Machine-learning estimates, not calculations

Task: estimate the ML-HSE06 result for the Al_Si-Li_Si pair in β-Si3N4.
Answer: binding energy (positive if they attract) (Fermi level at the conduction band's bottom) -1.86 eV

Q: What does surrogate HSE06 give for B on Si's site next to interstitial Cl in diamond cubic Si?
A: The binding energy (positive if they attract) (B_Si(-1) + Cl_i(+1) → B_Si–Cl_i(0)) is 0.77 eV.

Q: What does estimated HSE06 hybrid DFT give for Sn on Ga's site next to interstitial vanadium (V, which isn't a vacancy) in wurtzite GaN (P63mc)?
A: The E_bind for Sn_Ga[+1] + vanadium_i[0] -> (Sn_Ga-vanadium_i)[+1] (energy released on pairing) is 0.19 eV.

Q: What does estimated HSE06 give for a nearest-neighbor pair of Ta substituting for Al and Ca on the Al site in alpha-Al2O3 (R-3c)?
A: The pair binding energy (Ca_Al(-1) + Ta_Al(-1) → Ca_Al–Ta_Al(-2)) is -0.04 eV.

Q: What does ML-HSE06 give for the 1NN complex of the S-on-F substitution with the H_i defect in CaF2 (Fm-3m)?
A: The binding energy for S_F(-1) + H_i(-1) → S_F–H_i(-2) is -0.21 eV.

Q: What does ML-estimated HSE06 give for one Mg atom in place of a host Ga atom with one Ga atom in an interstitial position as its nearest neighbour in β-Ga2O3?
A: The binding energy with pair and constituents neutral is 4.17 eV.

Q: What does ML-HSE06 give for the In_Ga-Sb_i pair in zinc-blende GaSb (F-43m)?
A: The reaction energy gain for In_Ga(0) + Sb_i(0) → In_Ga–Sb_i(0) is 0.1 eV.

Task: estimate the ML-predicted HSE06 result for W at a Hf site beside a Ta_Hf substitution in HfZrO4 (Pc) (an ordered alloy).
Answer: defect-pair binding energy for Ta_Hf(+1) + W_Hf(+1) → Ta_Hf–W_Hf(+2) 0.05 eV

Q: What does surrogate HSE06 give for an interstitial Ni atom in the first coordination shell of interstitial N in zinc-blende AlAs?
A: The binding energy for E_F pinned at the valence band's top is 0.27 eV.

Task: estimate the surrogate HSE06 result for In on B's site next to P on N's site in h-BN (P63/mmc).
Answer: binding energy (positive if they attract) (In_B(-2) + P_N(0) → In_B–P_N(-2)) 1.48 eV

Task: estimate the surrogate HSE06 result for interstitial C next to interstitial K in α-quartz SiO2.
Answer: binding energy (positive if they attract) (C_i(-2) + K_i(+1) → C_i–K_i(-1)) 3.6 eV

Task: estimate the ML-estimated HSE06 result for a complex of Lu on the Hf sublattice and Ta occupying one Hf site at nearest-neighbour separation in HfO2 (Pca21).
Answer: binding energy (positive if they attract) (Lu_Hf(-1) + Ta_Hf(-1) → Lu_Hf–Ta_Hf(-2)) -0.09 eV

Q: What does surrogate HSE06 give for a complex of Zn at an In site and a vacancy on the In site in bixbyite In2O3?
A: The binding energy of the pair in charge state -1 is 0.5 eV.

Q: What does ML-predicted HSE06 give for the Nb_Si-Si_Hf pair in zircon-type HfSiO4?
A: The complex binding energy with E_F at mid-gap is 0.69 eV.

Task: estimate the ML-HSE06 result for O at a Mg site next to Zn in place of one Mg atom in B1 MgO.
Answer: energy gain upon O_Mg(+1) + Zn_Mg(0) → O_Mg–Zn_Mg(+1) 0.54 eV

Q: What does ML-predicted HSE06 give for S substituting for N in the first coordination shell of one Y atom in place of a host Al atom in wurtzite AlN?
A: The energy released by the reaction S_N(0) + Y_Al(0) + e⁻ → S_N–Y_Al(-1) is 0.17 eV.

Q: What does surrogate HSE06 give for the nearest-neighbour configuration of Y substituting for In and a single Re atom replacing Zn in InGaZnO4 (P2/m) (an ordered alloy)?
A: The binding energy (positive if they attract) (Re_Zn(+1) + Y_In(0) → Re_Zn–Y_In(+1)) is 0.11 eV.

Q: What does surrogate HSE06 give for the Cl_O-W_Si complex in Si2N2O (Cmc21)?
A: The binding energy (attraction positive) for Cl_O(-1) + W_Si(0) → Cl_O–W_Si(-1) is 1.2 eV.

Task: estimate the estimated HSE06 result for Y on Ge's site next to interstitial Cl in rutile GeO2 (P42/mnm).
Answer: reaction energy gain for Y_Ge(-1) + Cl_i(+1) → Y_Ge–Cl_i(0) 0.94 eV

Q: What does ML-HSE06 give for a Sc_Sn substitution next to a Li atom at an interstitial site in rutile SnO2 (P42/mnm)?
A: The binding energy with pair and constituents neutral is 2.75 eV.

Q: What does surrogate HSE06 give for a Be atom occupying a C lattice site neighboring the vanadium interstitial in 4H-CSi?
A: The E_b (energy cost of separating the pair) for Fermi energy at the conduction band edge is 1.19 eV.

Q: What does estimated HSE06 give for Si at a site normally held by S next to N substituting for S in 2H-WS2 (P63/mmc)?
A: The neutral binding energy is 0.67 eV.

Task: estimate the ML-HSE06 result for the 1NN complex of a single Y atom replacing Ga with Sn on the Ga sublattice in zinc-blende GaAs.
Answer: binding energy with pair and constituents neutral -0.01 eV

Task: estimate the ML-HSE06 result for an Al atom occupying a Ga site next to a F atom occupying a P site in zinc-blende GaP.
Answer: E_B (neutral) 0.54 eV

Task: estimate the estimated HSE06 result for the Mg_Y-Na_Y complex in C-type Y2O3.
Answer: reaction energy gain for Mg_Y(0) + Na_Y(0) → Mg_Y–Na_Y(0) 1.12 eV

Q: What does estimated HSE06 give for the Cl_i-Mn_i complex in germanium?
A: The neutral binding energy is 1.02 eV.

Q: What does ML-predicted HSE06 give for a single Ba atom replacing Zr in the first coordination shell of Nb at a site normally held by Zr in monoclinic ZrO2 (P21/c)?
A: The binding energy (positive if they attract) (Ba_Zr(-2) + Nb_Zr(+1) → Ba_Zr–Nb_Zr(-1)) is 0.64 eV.

Task: estimate the surrogate HSE06 result for Se in place of one O atom paired with a Cr atom at an interstitial site in bromellite (BeO).
Answer: stabilization energy of the pair in Se_O(+1) + Cr_i(+2) → Se_O–Cr_i(+3) 0.34 eV

Q: What does estimated HSE06 give for a complex of substitutional Ca on the Ti sublattice and a Ti vacancy in rutile TiO2?
A: The binding energy when E_F lies at mid-gap is -0.33 eV.

Q: What does ML-predicted HSE06 give for substitutional C on the La site and a single C atom replacing La side by side in hexagonal La2O3?
A: The charge-conserving binding energy for C_La(+2) + C_La(+2) → C_La–C_La(+4) is 1.23 eV.

Task: estimate the ML-estimated HSE06 result for the first-neighbour pair formed by one Cu atom in an interstitial position and a single Ca atom replacing Mo in 2H-MoS2 (P63/mmc).
Answer: binding energy in the neutral charge state 1.85 eV